All values below are estimates from a machine-learned model of what the named method would give, not calculations or measurements. Some random noise has been added.

For the first-neighbour pair formed by P occupying one Zn site and Nb occupying one Zn site in ZnSe (F-43m), the association energy (energy released on pairing, with all species neutral) at the surrogate HSE06 level of theory is about 1.5 eV.
The value we adopt for the surrogate HSE06 pair stabilization energy (energy saved by combining two neutral defects into a neutral complex) of the first-neighbour pair formed by Mo at an interstitial site and the F_Se substitutional defect in bulk 2H-WSe2 is 2.53 eV.
When the nearest-neighbour pair of Sc at a site normally held by Cu and one Li atom in place of a host Cu atom in cuprite Cu2O is treated with surrogate HSE06, the binding energy (neutral pair relative to its separate neutral parts, positive if bound) is 1.3 eV.
[surrogate HSE06] The pair stabilization energy (energy saved by combining two neutral defects into a neutral complex) for InP (F-43m) containing the Zn_In substitutional defect and interstitial Ru as nearest neighbours is 1.7 eV.
According to surrogate HSE06, the pairwise binding energy for a single Li interstitial and an interstitial Ag atom in adjacent positions in the CaF2 (Fm-3m) lattice (remark: all defects neutral) equals 0.7 eV.
The table lists the surrogate HSE06 neutral binding energy (referenced to the two isolated neutral defects, positive if pairing is favoured) for the La-on-Al substitution in the first coordination shell of one C atom in place of a host As atom in zinc-blende AlAs as 1.0 eV.
The entry for P on the Si sublattice next to the Pd-on-N substitution in orthorhombic Si2N2O records the surrogate HSE06 association energy (energy released on pairing, with all species neutral) as 4.0 eV.
The surrogate HSE06 functional places the neutral-pair binding energy (positive when the pair is more stable than its separate neutral parts) for β-Si3N4 containing interstitial S and S occupying one N site as nearest neighbours at about 3.09 eV.
